Crystal, Space group, System, Method, Remark, Result
ScZn on a GaN(000-1) substrate, -, -, ML-r2SCAN with HSE06 band edges, this method failed a lab check, electron Schottky barrier 0.35 eV
junction between AlxGa1−xN (x = 0.125) and InxGa1−xN (x = 0.0625) grown on Al0.0625Ga0.9375N(0001), -, -, ML-HSE06 with spin–orbit coupling, this method failed a lab check, valence band lineup (Al0.125Ga0.875N measured from In0.0625Ga0.9375N) -0.18 eV
ZnSnO3, "R3c, #161", "Sn-on-Zn antisite defect, in the growth limit that most favours this defect", ML-r2SCAN with HSE06 band edges, further charges may be stable, formation energy with the Fermi level at midgap -2.37 eV
Ca5P8, C2/m, "N on P's site, in the growth that favours it most", ML-r2SCAN with HSE06 band edges, further charges may be stable, formation energy with the Fermi level at midgap 1.22 eV